Machine-learning estimates, not calculations

compound & symmetry & system & functional & result \\
\hline
GaN (gallium(III) nitride) & - & N–Be complex (N$_\text{i}$–Be$_\text{Ga}$) & estimated DFT-HSE06 & binding energy E$_b$ (Be$_\text{Ga}$′ + N$_\text{i}^{×}$ → (Be$_\text{Ga}$–N$_\text{i}$)′, isolated defects minus complex) 0.94 eV \\
monoclinic hafnia & P2$_1$/c & H–C complex (H$_\text{i}$–C$_\text{Hf}$) & ML-DFT-HSE06 & binding energy E$_b$ (C$_\text{Hf}^{•}$ + H$_\text{i}^{•}$ → (C$_\text{Hf}$–H$_\text{i}$)$^{••}$, isolated defects minus complex) 0.99 eV \\